Estimated by a model fitted to DFT

{"compound": "C2/m Ti8Se3(20-1) on P63/mmc Be(10-11)", "method": "estimated r²SCAN+rVV10", "work of separation [J/m2]": 3.62}
{"compound": "P6422 TaSi2 (10-10)/P6/mmm YCo5 (10-10) interface", "method": "estimated r²SCAN+rVV10", "work of separation [J/m2]": 4.97}